formula; space group; case; functional; remark; result
HfTiO4 (hafnium titanate); Cmmm, no. 65; vacant Hf site; ML-hybrid DFT (HSE06); further charges may be stable; (0/+) CTL above the VBM 0.90 eV
Sc5Y3O12; Ia-3d, no. 230; -; ML-hybrid DFT (HSE06); -; ε_∞ 3.75
MgBAsO; R3m, no. 160; -; ML-DFT (r2SCAN); -; enthalpy of formation -1.31 eV/atom
GeTaN3; P21/m; (001) surface; an ML model of the study of adsorption in HSE06 (starting from r²SCAN's structures); -; ΔE_H* (HSE06) -0.10 eV
Sn3La5; C2/c, no. 15; La vacancy hopping, path: the easiest; ML-r²SCAN on a learned potential's paths; -; E_mig 0.72 eV
monolayer MoS2 on W(110); -; -; ML-r²SCAN+rVV10; -; ideal work of separation (unrelaxed) 1.91 J/m^2
Si3P4; P-43m; B on Si's site; ML-hybrid DFT (HSE06); further charges may be stable; (−/0) CTL above the VBM 0.18 eV
Ru3Sr5H16; R3m, no. 160; substitutional Dy impurity at the Ru site; ML-r²SCAN+rVV10 with HSE06 band edges; "further charges may be stable; 4f levels left out"; (−/0) CTL above the VBM 1.77 eV
MoSi12As6; R-3, no. 148; -; ML-DFT (r2SCAN); -; predicted band gap 0.00 eV
BiVO4; I41/a; V on Bi's site; ML-hybrid DFT (HSE06); further charges may be stable; (0/+) CTL above the VBM 1.37 eV
SrCO3 (strontium carbonate); Pnma, no. 62; one carbon and one oxygen atom with their lattice sites swapped, charge: 0; ML-DFT (r2SCAN); -; close anti-site pair energy 10.00 eV
AlNbY; Pnma, no. 62; -; ML-DFT (r2SCAN); -; free-carrier plasma frequency 2.60 eV
monolayer WSi2N4 on Nb(100); -; -; ML-r²SCAN+rVV10; -; ideal work of separation (unrelaxed) 0.79 J/m^2
a-Al16.6Zr11.9Si7.6O63.9; -; -; ML-hybrid DFT (HSE06); a learned potential made the glass; predicted bandgap energy with band tails included 5.26 eV
Pt3PdS8; R-3m, no. 166; neutral vacant Pt site, Pt-rich; ML-r²SCAN+rVV10; -; E_form 3.86 eV
WIn4O5; P4/nmm, no. 129; -; ML-DFT (r2SCAN); -; shear modulus G 22.6 GPa
largely disordered CdAu on a-HfO2, interfacial oxygen 2 nm⁻²; -; -; ML-DFT (r2SCAN); "a learned potential made the glass; this method failed a lab check"; effective workfunction Φ_eff 5.11 eV
Pb2PdBi4Cu2Ba4; Fmm2, no. 42; -; ML-DFT (r2SCAN); -; orientation-averaged linear expansion coefficient α(300 K) 18.2 ppm/°C
Ag with Tl in solid solution (600 K); -; -; ML-DFT (r2SCAN); -; grain boundary segregation free energy -0.24 eV
1L-SnSe2/niobium(110); -; -; ML-r²SCAN+rVV10; -; ideal work of separation (unrelaxed) 6.89 J/m^2
Ni3W2Ge (11-22) surface; P63/mmc, no. 194; -; ML-DFT (r2SCAN); -; WF 4.61 eV
a-Hf11.3Nb10Al5.9W4.1O68.7; -; -; ML-DFT (r2SCAN); a learned potential made the glass; DC dielectric constant 15.3
β-Al0.25In0.25Ga1.5O3/β-Al1.25Ga0.75O3 on β-Ga2O3(001); -; -; an ML model of a dielectric-dependent hybrid+SOC; this method failed a lab check; conduction band offset E_c(β-Al1.25Ga0.75O3) − E_c(β-Al0.25In0.25Ga1.5O3) 1.08 eV
NiIBr; C2/m, no. 12; -; ML-r²SCAN+U+rVV10; -; average electron effective mass 2.61 m₀
GaRh2RuMnGe (0001) surface; P3m1, no. 156; -; an ML model of the study of adsorption in HSE06+D4 (starting from r²SCAN's structures); -; energy of adsorption of sulfur from D4-corrected HSE06 -1.54 eV
Re2Mo4Ca5O24; I4, no. 79; -; ML-DFT (r2SCAN); -; static relative permittivity 8.7
Pnma SrZrO3(010) on Pnnm OsP2(010); -; -; ML-r²SCAN+rVV10 with HSE06 band edges; -; valence band offset E_v(SrZrO3) − E_v(OsP2) -2.09 eV
KTa0.5Nb0.5O3/AgNbO3 on Ba0.5Pb0.5Hf0.75Ti0.25O3(001); -; -; an ML model of a dielectric-dependent hybrid+SOC; this method failed a lab check; valence band offset E_v(KTa0.5Nb0.5O3) − E_v(AgNbO3) -0.52 eV
CaZnF4(001)/scandium oxide (100) interface, lattice match 2; -; -; ML-r²SCAN+rVV10; this method failed a lab check; ideal work of separation 1.58 J/m^2
sodium fluoride (100)/zinc oxide (11-20) heterointerface, lattice match 2; -; -; ML-r²SCAN+rVV10 with HSE06 band edges; -; valence band offset E_v(NaF) − E_v(ZnO) -3.11 eV
Be2CaRb2Si2H10 (011) surface; P-1, no. 2; -; ML-DFT (r2SCAN); -; surface energy γ 0.19 J/m^2
Zr2Y4S3O7; C2/m, no. 12; -; ML-DD-RSH-CAM with spin-orbit coupling; -; predicted band gap 3.91 eV